Formula; Method; Remark; Mean bond length ⟨d⟩ [angstrom]
amorphous Mn38B35Ca27 oxide; ML-r2SCAN+rVV10; a learned potential made the glass; 1.98
Al-B-Ta amorphous alloy (26 at.% B and 5 at.% Ta, balance Al); ML-r2SCAN; a learned potential made the glass; 2.59
amorphous aluminum silicon oxide (Al₀.₇₉Si₀.₂₁O₁.₆₀₅); ML-r2SCAN+rVV10; a learned potential made the glass; 1.77
amorphous zinc titanium indium oxide (Zn₀.₇₆Ti₀.₁₆In₀.₀₈O₁.₂); ML-r2SCAN+rVV10; a learned potential made the glass; 1.99
a-HfAlON (25 at.% Hf, 16 at.% Al, 29.5 at.% O and 29.5 at.% N); ML-r2SCAN+rVV10; a learned potential made the glass; 2.04
amorphous titanium niobium lutetium oxide (Ti₀.₄₉Nb₀.₃₃Lu₀.₁₈O₂.₀₇₅); ML-r2SCAN+rVV10; a learned potential made the glass; 2.02
amorphous La57Si43 oxide; ML-r2SCAN+rVV10; a learned potential made the glass; 2.26
a-Te-Ge-S-Se (32 at.% Ge, 13 at.% S and 12 at.% Se, balance Te); ML-r2SCAN+rVV10; a learned potential made the glass; 2.53